Estimated by a model fitted to DFT

We ran ML-predicted DFT-HSE06 on a Cd–Y defect pair (Cd_Hf–Y_Hf) in monoclinic HfO₂ [P2₁/c] and found that its complex binding energy (energy cost of separating the pair) for Cd_Hf²⁻ + Y_Hf⁻ -> (Cd_Hf–Y_Hf)³⁻ is -0.32 eV.

When a F–Na defect pair (Fᵢ–Naᵢ) in 4H-SiC [P6₃mc] is calculated with ML-DFT-HSE06, the complex binding energy (energy cost of separating the pair) for neutral defects is 4 eV.